Surrogate-model predictions

| crystal | space group | system | method | remark | result |
|---|---|---|---|---|---|
| monoclinic ZrO2 | P21/c | manganese interstitial beside nitrogen in place of one oxygen atom | surrogate HSE06 | - | neutral binding energy 2.68 eV |
| α-Al2O3 | - | Mo_Al-Be_i pair | ML-predicted HSE06 | - | pair binding energy (Mo_Al(-2) + Be_i(0) → Mo_Al–Be_i(-2)) 1.55 eV |
| diamond cubic Si | Fd-3m | F interstitial paired with interstitial Si | ML-estimated HSE06 | - | binding energy (positive if they attract) (F_i(+1) + Si_i(0) → F_i–Si_i(+1)) 1.98 eV |
| c-In2O3 | - | Ca on In's site next to interstitial Co | ML-HSE06 | - | fixed-charge binding energy (q = 0) 0.69 eV |
| zircon (ZrSiO4) | - | interstitial vanadium atom paired with an yttrium substitutional on silicon | estimated HSE06 | shallow levels aren't counted | transition level above valence band (+2/+1) 2.81 eV |
| polar orthorhombic HfO2 | - | Fe in place of one Hf atom paired with W substituting for Hf | surrogate HSE06 | shallow levels aren't counted | -5/-6 level, VBM-referenced 5.66 eV |
| hexagonal La2O3 | - | Ba(i) in charge state +2 | surrogate r2SCAN | - | energy barrier for diffusion (excluding formation) 1.33 eV |
| wurtzite ZnO | P63mc | nearest-neighbour configuration of a single Ge atom replacing Zn and interstitial Li | ML-predicted HSE06 | - | binding energy (Fermi level at mid-gap) -0.97 eV |